Estimates, from a fitted model

For each compound: ML-estimated mean atomic volume [Å³]; ML-estimated melting point T_m [K]; ML-estimated heat of formation [eV/atom]
Fe2K2As2HO10, 13.46, 1089, -1.70
ONi4, 10.40, 1445, -0.32
RuTa2, 16.33, 2597, -0.33
TbSe3, 24.0, 1374, -1.33
Ag2FeSiSe4, 23.5, 1031, -0.37
W2LiSr4N7, 16.25, 1672, -1.02
SrNbSi2Ir7 [Cmcm], 15.52, 2123, -0.59
Bi2Te2H16C5N2O10, 11.28, 519, -0.66
Sc2SiS, 18.54, 2147, -1.54
BiCl4, 29.3, 453, -0.85
Gd2GeTe5, 29.7, 1342, -1.05
Zr3.22Ge0.78, 21.2, 1960, -0.53
Ru2VSe2IO8, 14.98, 1064, -1.21
YTi0.95Zr0.05O3 [Pnma, no. 62], 11.64, 2388, -3.60
AsMoNaO6 [Fddd, no. 70], 12.93, 1033, -1.81
CaGe2Pt6, 16.79, 1557, -0.62